Neural-network predictions for possibly hypothetical materials:

S<sub>0.46</sub>As<sub>0.21</sub>Ge<sub>0.2</sub>Ga<sub>0.13</sub> glass / ML-r²SCAN+D3 (remark: a learned potential made the glass) / energy of formation (E<sub>form</sub>): -0.27 eV atom⁻¹
amorphous Al52Si38Ti10 oxide / ML-r²SCAN (remark: a learned potential made the glass) / energy of formation (E<sub>form</sub>): -3.04 eV atom⁻¹
lanthanum silicon scandium oxynitride glass (Si/(La+Si+Sc) = 0.37, Sc/(La+Si+Sc) = 0.17, N/(N+O) = 0.27) / ML-r²SCAN (remark: a learned potential made the glass) / energy of formation (E<sub>form</sub>): -2.88 eV atom⁻¹
amorphous Ge29Sb5Se44Te22 / ML-r²SCAN+D3 (remark: a learned potential made the glass) / energy of formation (E<sub>form</sub>): -0.10 eV atom⁻¹
silicon tantalum aluminum oxynitride glass (Ta/(Si+Ta+Al) = 0.14, Al/(Si+Ta+Al) = 0.08, N/(N+O) = 0.2) / ML-r²SCAN (remark: a learned potential made the glass) / energy of formation (E<sub>form</sub>): -2.47 eV atom⁻¹
Se<sub>0.54</sub>Ge<sub>0.36</sub>S<sub>0.1</sub> glass / ML-r²SCAN+D3 (remark: a learned potential made the glass) / energy of formation (E<sub>form</sub>): -0.19 eV atom⁻¹
Se<sub>0.64</sub>Te<sub>0.18</sub>Sb<sub>0.1</sub>As<sub>0.08</sub> glass / ML-r²SCAN+D3 (remark: a learned potential made the glass) / energy of formation (E<sub>form</sub>): 0.02 eV atom⁻¹
Al<sub>0.52</sub>Si<sub>0.39</sub>Ti<sub>0.09</sub>O<sub>1.74</sub> glass / ML-r²SCAN (remark: a learned potential made the glass) / energy of formation (E<sub>form</sub>): -3.03 eV atom⁻¹
Te<sub>0.32</sub>Se<sub>0.29</sub>As<sub>0.26</sub>Si<sub>0.13</sub> glass / ML-r²SCAN+D3 (remark: a learned potential made the glass) / energy of formation (E<sub>form</sub>): -0.05 eV atom⁻¹
Si<sub>0.61</sub>Sr<sub>0.23</sub>Y<sub>0.16</sub>O<sub>1.69</sub> glass / ML-r²SCAN (remark: a learned potential made the glass) / energy of formation (E<sub>form</sub>): -3.18 eV atom⁻¹
Si<sub>0.37</sub>Al<sub>0.35</sub>Y<sub>0.28</sub>O<sub>1.69</sub> glass / ML-r²SCAN (remark: a learned potential made the glass) / energy of formation (E<sub>form</sub>): -3.25 eV atom⁻¹
silicon scandium lanthanum aluminum oxynitride glass (Sc/(Si+Sc+La+Al) = 0.12, La/(Si+Sc+La+Al) = 0.1, Al/(Si+Sc+La+Al) = 0.09, N/(N+O) = 0.31) / ML-r²SCAN (remark: a learned potential made the glass) / energy of formation (E<sub>form</sub>): -2.47 eV atom⁻¹
Si<sub>0.31</sub>Y<sub>0.3</sub>Sc<sub>0.24</sub>Ta<sub>0.15</sub>O<sub>1.8</sub> glass / ML-r²SCAN (remark: a learned potential made the glass) / energy of formation (E<sub>form</sub>): -3.37 eV atom⁻¹
amorphous Si29Ge12S59 / ML-r²SCAN+D3 (remark: a learned potential made the glass) / energy of formation (E<sub>form</sub>): -0.47 eV atom⁻¹
amorphous Sb57Mg43 oxynitride with 18% N / ML-r²SCAN (remark: a learned potential made the glass) / energy of formation (E<sub>form</sub>): -1.87 eV atom⁻¹
germanium lanthanum oxynitride glass (La/(Ge+La) = 0.34, N/(N+O) = 0.32) / ML-r²SCAN (remark: a learned potential made the glass) / energy of formation (E<sub>form</sub>): -2.08 eV atom⁻¹
Te<sub>0.51</sub>Sb<sub>0.23</sub>Si<sub>0.19</sub>S<sub>0.07</sub> glass / ML-r²SCAN+D3 (remark: a learned potential made the glass) / energy of formation (E<sub>form</sub>): -0.03 eV atom⁻¹
silicon aluminum lanthanum oxynitride glass (Al/(Si+Al+La) = 0.37, La/(Si+Al+La) = 0.14, N/(N+O) = 0.32) / ML-r²SCAN (remark: a learned potential made the glass) / energy of formation (E<sub>form</sub>): -2.47 eV atom⁻¹
Si<sub>0.41</sub>Ta<sub>0.32</sub>Y<sub>0.16</sub>Ti<sub>0.11</sub>O<sub>2.08</sub> glass / ML-r²SCAN (remark: a learned potential made the glass) / energy of formation (E<sub>form</sub>): -3.08 eV atom⁻¹
amorphous Ti40Si26Mg22La12 oxynitride with 37% N / ML-r²SCAN (remark: a learned potential made the glass) / energy of formation (E<sub>form</sub>): -2.35 eV atom⁻¹
silicon strontium titanium oxynitride glass (Sr/(Si+Sr+Ti) = 0.41, Ti/(Si+Sr+Ti) = 0.09, N/(N+O) = 0.4) / ML-r²SCAN (remark: a learned potential made the glass) / energy of formation (E<sub>form</sub>): -2.37 eV atom⁻¹
Al<sub>0.55</sub>Si<sub>0.39</sub>Y<sub>0.06</sub>O<sub>1.7</sub> glass / ML-r²SCAN (remark: a learned potential made the glass) / energy of formation (E<sub>form</sub>): -3.07 eV atom⁻¹
tantalum silicon magnesium oxynitride glass (Si/(Ta+Si+Mg) = 0.35, Mg/(Ta+Si+Mg) = 0.04, N/(N+O) = 0.32) / ML-r²SCAN (remark: a learned potential made the glass) / energy of formation (E<sub>form</sub>): -2.23 eV atom⁻¹
amorphous Ge17Ga6Te77 / ML-r²SCAN+D3 (remark: a learned potential made the glass) / energy of formation (E<sub>form</sub>): 0.03 eV atom⁻¹